compound & space group & functional & C13 [GPa] \\
\hline
orthorhombic Y3InSe6 & Cmc21, #36 & ML-r²SCAN+rVV10 & 37 \\
rhombohedral Li3Y3ZrSe8 & R-3m, #166 & ML-r²SCAN+rVV10 & 20 \\
Ba2InGe & P21/m & ML-r²SCAN & 16 \\
hexagonal TiZrAl & P63/mmc, #194 & ML-r²SCAN & 53 \\
Cr6TiZr & P-62m & ML-r²SCAN & 39 \\
Ca2As7Al3 & P2/m & ML-r²SCAN & 30 \\
monoclinic FrF4 & C2/m, #12 & ML-r²SCAN & 13 \\
tetragonal Ta2ZnAl & P4/mmm, #123 & ML-r²SCAN & 133 \\
monoclinic LiSrBeO(BO3) & P21/c, #14 & ML-r²SCAN & 63 \\
orthorhombic Sr4ZnSi3 & Pmm2, #25 & ML-r²SCAN & 22 \\
rhombohedral Cu12SiSn3Pd6Pt2 & R-3m, #166 & ML-r²SCAN & 114 \\
monoclinic La4GeAsSe2 & P2/m, #10 & ML-r²SCAN+rVV10 & 48 \\
Sr2NiF6 & I4/mmm & ML-r²SCAN+U & 56 \\
monoclinic Ca6C2OSe3 & C2/m, #12 & ML-r²SCAN & 32 \\
FeGa2Al & P21/c & ML-r²SCAN & 57 \\
Nb4SiC2Se & Pm & ML-r²SCAN & 136 \\
tetragonal Ca6OSe2S3 & I41md, #109 & ML-r²SCAN+rVV10 & 30 \\
orthorhombic Sr5La9Y10Sc6Se30 & Amm2, #38 & ML-r²SCAN+rVV10 & 42 \\
tetragonal Sc2ZrPt9 & P4/mmm, #123 & ML-r²SCAN & 177 \\
Y8IrS2 & C2/m & ML-r²SCAN & 39 \\
tetragonal NdIn2O4I & P4/mmm, #123 & ML-r²SCAN & 44 \\
hexagonal Si5Zn & P-62m, #189 & ML-r²SCAN & 44 \\
triclinic Ta3AsCl12O4 & P1, #1 & ML-r²SCAN+rVV10 and r²SCAN & 9 \\
orthorhombic Ba15Sr2LaSi18 & Immm, #71 & ML-r²SCAN & 23 \\
TiMn2Sb & I-4m2 & ML-r²SCAN & 59 \\
LiPr3Cu3Ge2O12 & P32 & ML-r²SCAN & 89 \\
orthorhombic Li2Nb2GaCo3Ni15 & Pbam, #55 & ML-r²SCAN & 134 \\
monoclinic KInMo2O8 & C2/c, #15 & ML-r²SCAN & 29 \\
orthorhombic AcYMn2Sb2O2 & Cmm2, #35 & ML-r²SCAN & 40 \\
orthorhombic MgSc4Zn2Pt7 & Cmm2, #35 & ML-r²SCAN & 120 \\
tetragonal TaVTi6 & P4/mmm, #123 & ML-r²SCAN & 93 \\
orthorhombic Ti4CF & Pnc2, #30 & ML-r²SCAN & 99 \\